| Formula | Symmetry | Case | Method | Remark | Result |
|---|---|---|---|---|---|
| Bi(0001) on KCl(001) (rock salt structure) | - | - | ML-r2SCAN+rVV10 with HSE06 band edges | - | Schottky barrier to the conduction band 3.27 eV |
| Mo2VO8 | C2/m | at 300 K | ML-r2SCAN+rVV10 | - | isotopically pure lattice thermal conductivity 3.8 W m⁻¹ K⁻¹ |
| LuVO4 | I41/amd | N on O's site | ML-r2SCAN with HSE06 band edges | further charges may be stable | (1+/0) donor level above the valence band 1.48 eV |
| Ni3GaTe5 | P2/m | - | ML-r²SCAN | - | estimated band gap Eg 0.00 eV |
| Al4Zn4InPd2W2 | P3m1 | (12-32) surface | ML-r²SCAN | - | γ_surf 1.56 J m-2 |
| MoSi2(110) (I4/mmm) on Na2Te(110) (Fm-3m), lattice match 2 | - | - | ML-r2SCAN+rVV10 with HSE06 band edges | this method failed a lab check | Schottky barrier to the conduction band 0.69 eV |
| MgMnSi4O10 | P4/ncc | - | ML-r2SCAN+U | without LO-TO splitting | highest Γ-point phonon frequency 1247 cm⁻¹ |
| amorphous B53Hf47 oxide | - | - | ML-r2SCAN+rVV10 | a learned potential made the glass | Young's modulus 93 GPa |
| Sr3Ir gate on a-Al2O3, with 4.5 O/nm² at the interface | - | - | ML-r²SCAN | a learned potential made the glass; this method failed a lab check | WF_eff 3.16 eV |
| MgNa2H4 | I4/mmm | - | ML-r²SCAN | - | static dielectric constant ε0 10.0 |
| amorphous P2O5/K2O-doped SiO2 (11.4 mol% P2O5 and 2.3 mol% K2O) | - | - | ML-r2SCAN with HSE06's shift | a learned potential made the glass; this method failed a lab check | estimated Tauc-plot optical bandgap 7.69 eV |
| Pt2Mg3Ca2 (001) | C2/m | - | ML-r²SCAN | - | γ_surf 0.84 J m-2 |
| RbTlWS4 | P21/m | Ca on Rb's site | ML-DD-RSH-CAM | further charges may be stable | (1+/0) donor level above the valence band 2.66 eV |
| BaNb4O6(001) (P4/mmm)/Pt6Si5(001) (P2_1/m) interface | - | - | ML-r2SCAN+rVV10 | this method failed a lab check | separation work 1.68 J m-2 |
| V2ThO7 | Pa-3 | - | ML-r2SCAN+U+rVV10 | - | static dielectric constant ε0 11.0 |
| Ta3Np3Ge2N2 (110) | Pmmm | - | ML-RPBE | - | *CO adsorption energy ΔE from RPBE -1.97 eV |
| amorphous Se43Te35As22 | - | - | an ML model of a learned potential | - | mass density 4.85 g cm⁻³ |
| amorphous Lu46Ge23Ti19Ga12 oxide | - | - | ML-r2SCAN with HSE06's shift | a learned potential made the glass; this method failed a lab check | estimated Tauc-plot optical bandgap 4.50 eV |
| MgZn2Cd2NiF12 | P-1 | - | ML-r2SCAN+U | - | estimated band gap Eg 3.90 eV |
| Mo3Zn2O8 | P6_3mc | Fe_{Mo} | an ML model of the study of a defect (r2SCAN, against HSE06's band edges) | further charges may be stable | defect formation energy at mid-gap under the most favorable growth conditions 1.26 eV |
| AuW2NbO8 | Cm | - | ML-r²SCAN | - | shear modulus 47.3 GPa |
| Ca3Rh3Zr2 | Pmmm | - | ML-r²SCAN | - | ħω_p 3.04 eV |
| USrK2Se4 (001) | P2/m | - | ML-r2SCAN+rVV10 | - | γ_surf 0.49 J m-2 |
| Ru6In6Ta2Y5Ba | P-4m2 | - | ML-r²SCAN | - | ħω_p 2.36 eV |